formula & symmetry & system & functional & result \\
\hline
Sc(0001) on SrO-ended SrTiO3(001) (cubic perovskite structure) & - & - & ML-r2SCAN+rVV10 with HSE06 band edges & electron barrier -0.01 eV \\
ThRh2As & No. 62 & single Th ↔ Rh site swap, charge: 0 & ML-r2SCAN meta-GGA & energy to exchange two nearby atoms 3.69 eV \\